Learned estimates of DFT results (not simulated directly)

We ran ML-HSE06 + spin-orbit coupling on the interface of In0.0625Al0.4375Ga0.5P with GaAs1−xPx (x = 0.375), strained to GaAs (001) (remark: this method failed a lab check) and found that its band offset VBM(In0.0625Al0.4375Ga0.5P) − VBM(GaAs0.625P0.375) is -0.47 eV.

When the interface of Si1−xGex (x = 0.71875) with Al0.25Ga0.75As0.875P0.125, strained to Si0.375Ge0.625 (001) is calculated with ML-HSE06 + spin-orbit coupling (remark: this method failed a lab check), the band offset VBM(Si0.28125Ge0.71875) − VBM(Al0.25Ga0.75As0.875P0.125) is 0.50 eV.

When the interface of InxGa1−xAs (x = 0.9375) with In0.5625Ga0.4375As0.125P0.5625Sb0.3125, strained to In0.375Al0.4375Ga0.1875Sb (001) is calculated with ML-HSE06 + spin-orbit coupling (remark: this method failed a lab check), the band offset VBM(In0.9375Ga0.0625As) − VBM(In0.5625Ga0.4375As0.125P0.5625Sb0.3125) is -0.20 eV.

When the interface of In0.625Ga0.375As0.875Sb0.125 with In0.1875Al0.3125Ga0.5As0.375Sb0.625, strained to In0.25Al0.75As (110) is calculated with ML-HSE06 + spin-orbit coupling (remark: this method failed a lab check), the band offset VBM(In0.625Ga0.375As0.875Sb0.125) − VBM(In0.1875Al0.3125Ga0.5As0.375Sb0.625) is -0.26 eV.

We ran ML-HSE06 + spin-orbit coupling on the interface of CdSe with HgxCd1−xSe (x = 0.5625), strained to CdTe (001) (remark: this method failed a lab check) and found that its band offset VBM(CdSe) − VBM(Hg0.5625Cd0.4375Se) is -0.28 eV.

When In0.25Ga0.75As0.75Sb0.25/Al0.625Ga0.375As0.5P0.5 on In0.75Al0.25As(001) is calculated with ML-HSE06 + spin-orbit coupling (remark: this method failed a lab check), the band offset VBM(In0.25Ga0.75As0.75Sb0.25) − VBM(Al0.625Ga0.375As0.5P0.5) is 0.47 eV.

When the interface of AlAs1−xSbx (x = 0.875) with AlxGa1−xAs (x = 0.5625), strained to GaAs (001) is calculated with ML-HSE06 + spin-orbit coupling (remark: this method failed a lab check), the band offset VBM(AlAs0.125Sb0.875) − VBM(Al0.5625Ga0.4375As) is 0.95 eV.

When the interface of Si1−xGex (x = 0.6875) with AlxGa1−xAs (x = 0.4375), strained to GaAs (001) is calculated with ML-HSE06 + spin-orbit coupling (remark: this method failed a lab check), the band offset VBM(Si0.3125Ge0.6875) − VBM(Al0.4375Ga0.5625As) is 0.60 eV.

We ran ML-HSE06 + spin-orbit coupling on Zn0.25Cd0.5625Mg0.1875Se/In0.1875Al0.25Ga0.5625Sb on InP(001) (remark: this method failed a lab check) and found that its band offset VBM(Zn0.25Cd0.5625Mg0.1875Se) − VBM(In0.1875Al0.25Ga0.5625Sb) is -1.81 eV.

When the interface of InxAl1−xAs (x = 0.6875) with MgSe1−xTex (x = 0.375), strained to InP (001) is calculated with ML-HSE06 + spin-orbit coupling (remark: this method failed a lab check), the band offset VBM(In0.6875Al0.3125As) − VBM(MgSe0.625Te0.375) is 0.82 eV.

When the interface of CdS0.375Se0.5625Te0.0625 with Cd0.3125Mg0.6875Se0.875Te0.125, strained to Zn0.375Cd0.625Te (001) is calculated with ML-HSE06 + spin-orbit coupling (remark: this method failed a lab check), the band offset VBM(CdS0.375Se0.5625Te0.0625) − VBM(Cd0.3125Mg0.6875Se0.875Te0.125) is 0.22 eV.

We ran ML-HSE06 + spin-orbit coupling on the interface of In0.4375Ga0.5625As0.6875P0.3125 with Al0.625Ga0.375As0.625Sb0.375, strained to InAs0.0625P0.9375 (001) (remark: this method failed a lab check) and found that its band offset VBM(In0.4375Ga0.5625As0.6875P0.3125) − VBM(Al0.625Ga0.375As0.625Sb0.375) is -0.11 eV.

When the interface of Ge with In0.1875Al0.75Ga0.0625P, strained to GaAs (001) is calculated with ML-HSE06 + spin-orbit coupling (remark: this method failed a lab check), the band offset VBM(Ge) − VBM(In0.1875Al0.75Ga0.0625P) is 1.41 eV.

We ran ML-HSE06 + spin-orbit coupling on the interface of GaAs with Hg0.125Zn0.875Se0.1875Te0.8125, strained to GaSb (110) (remark: this method failed a lab check) and found that its band offset VBM(GaAs) − VBM(Hg0.125Zn0.875Se0.1875Te0.8125) is 0.38 eV.

We ran ML-HSE06 + spin-orbit coupling on the interface of ZnxCd1−xSe (x = 0.4375) with Cd0.1875Mg0.8125S0.25Se0.75, strained to InAs (001) (remark: this method failed a lab check) and found that its band offset VBM(Zn0.4375Cd0.5625Se) − VBM(Cd0.1875Mg0.8125S0.25Se0.75) is 0.69 eV.

We ran ML-HSE06 + spin-orbit coupling on In0.5625Ga0.4375Sb/In0.75Al0.25As on GaSb(001) (remark: this method failed a lab check) and found that its band offset VBM(In0.5625Ga0.4375Sb) − VBM(In0.75Al0.25As) is 0.81 eV.

When the interface of Ge with Si1−xGex (x = 0.125), strained to GaAs (001) is calculated with ML-HSE06 + spin-orbit coupling (remark: this method failed a lab check), the band offset VBM(Ge) − VBM(Si0.875Ge0.125) is 0.54 eV.

When the interface of InxGa1−xAs (x = 0.25) with Al0.3125Ga0.6875As0.9375Sb0.0625, strained to In0.25Al0.75As (001) is calculated with ML-HSE06 + spin-orbit coupling (remark: this method failed a lab check), the band offset VBM(In0.25Ga0.75As) − VBM(Al0.3125Ga0.6875As0.9375Sb0.0625) is 0.05 eV.

We ran ML-HSE06 + spin-orbit coupling on the interface of InxGa1−xAs (x = 0.6875) with AlSb, strained to InP (110) (remark: this method failed a lab check) and found that its band offset VBM(In0.6875Ga0.3125As) − VBM(AlSb) is -0.43 eV.

We ran ML-HSE06 + spin-orbit coupling on the interface of InAs1−xPx (x = 0.9375) with InxAl1−xAs (x = 0.625), strained to In0.75Al0.25As (001) (remark: this method failed a lab check) and found that its band offset VBM(InAs0.0625P0.9375) − VBM(In0.625Al0.375As) is -0.17 eV.

We ran ML-HSE06 + spin-orbit coupling on the interface of InxGa1−xAs (x = 0.625) with AlAs1−xSbx (x = 0.9375), strained to InAs (001) (remark: this method failed a lab check) and found that its band offset VBM(In0.625Ga0.375As) − VBM(AlAs0.0625Sb0.9375) is -0.05 eV.

We ran ML-HSE06 + spin-orbit coupling on the interface of AlSb with InxGa1−xN (x = 0.0625), strained to GaN (0001) (remark: this method failed a lab check) and found that its band offset VBM(AlSb) − VBM(In0.0625Ga0.9375N) is 1.59 eV.

We ran ML-HSE06 + spin-orbit coupling on GaAs0.1875Sb0.8125/In0.875Ga0.125As0.6875P0.3125 on GaSb(001) (remark: this method failed a lab check) and found that its band offset VBM(GaAs0.1875Sb0.8125) − VBM(In0.875Ga0.125As0.6875P0.3125) is 0.54 eV.

We ran ML-HSE06 + spin-orbit coupling on the interface of AlxGa1−xP (x = 0.8125) with Al0.9375Ga0.0625As0.375P0.625, strained to AlP (110) (remark: this method failed a lab check) and found that its band offset VBM(Al0.8125Ga0.1875P) − VBM(Al0.9375Ga0.0625As0.375P0.625) is -0.26 eV.

When the interface of In0.5Ga0.5As0.875P0.125 with InxGa1−xAs (x = 0.5), strained to InP (001) is calculated with ML-HSE06 + spin-orbit coupling (remark: this method failed a lab check), the band offset VBM(In0.5Ga0.5As0.875P0.125) − VBM(In0.5Ga0.5As) is -0.03 eV.

When In0.375Ga0.625As/In0.25Al0.75As0.25P0.75 on GaP(001) is calculated with ML-HSE06 + spin-orbit coupling (remark: this method failed a lab check), the band offset VBM(In0.375Ga0.625As) − VBM(In0.25Al0.75As0.25P0.75) is 0.97 eV.

We ran ML-HSE06 + spin-orbit coupling on Al0.0625Ga0.9375As0.4375Sb0.5625/Hg0.125Cd0.875S0.6875Se0.3125 on GaSb(001) (remark: this method failed a lab check) and found that its band offset VBM(Al0.0625Ga0.9375As0.4375Sb0.5625) − VBM(Hg0.125Cd0.875S0.6875Se0.3125) is 1.38 eV.

We ran ML-HSE06 + spin-orbit coupling on the interface of InxAl1−xP (x = 0.625) with Zn0.625Cd0.375S0.8125Se0.1875, strained to GaAs (001) (remark: this method failed a lab check) and found that its band offset VBM(In0.625Al0.375P) − VBM(Zn0.625Cd0.375S0.8125Se0.1875) is 0.72 eV.

We ran ML-HSE06 + spin-orbit coupling on the interface of In0.5625Al0.1875Ga0.25As0.8125P0.1875 with GaAs, strained to GaAs0.3125Sb0.6875 (110) (remark: this method failed a lab check) and found that its band offset VBM(In0.5625Al0.1875Ga0.25As0.8125P0.1875) − VBM(GaAs) is -0.28 eV.

When the interface of Al0.5Ga0.5As0.8125P0.1875 with In0.3125Ga0.6875As0.875Sb0.125, strained to GaAs0.625Sb0.375 (001) is calculated with ML-HSE06 + spin-orbit coupling (remark: this method failed a lab check), the band offset VBM(Al0.5Ga0.5As0.8125P0.1875) − VBM(In0.3125Ga0.6875As0.875Sb0.125) is -0.37 eV.

We ran ML-HSE06 + spin-orbit coupling on the interface of Al0.8125Ga0.1875As0.4375Sb0.5625 with In0.75Al0.25As0.75Sb0.25, strained to InAs (001) (remark: this method failed a lab check) and found that its band offset VBM(Al0.8125Ga0.1875As0.4375Sb0.5625) − VBM(In0.75Al0.25As0.75Sb0.25) is 0.01 eV.

We ran ML-HSE06 + spin-orbit coupling on the interface of ZnxMg1−xS (x = 0.1875) with Zn0.8125Mg0.1875S0.1875Se0.8125, strained to InP (001) (remark: this method failed a lab check) and found that its band offset VBM(Zn0.1875Mg0.8125S) − VBM(Zn0.8125Mg0.1875S0.1875Se0.8125) is -1.07 eV.